Output of a DFT surrogate (not simulated directly)

[ML-r²SCAN+rVV10 and HSE06] monoclinic InHg6BiSe4S4 (space group C2): absolute hydrostatic piezoelectric constant dh = 4.9 pC/N
[ML-r2SCAN meta-GGA] AlSiS (space group P21/c): max. polar LO freq. = 520 cm-1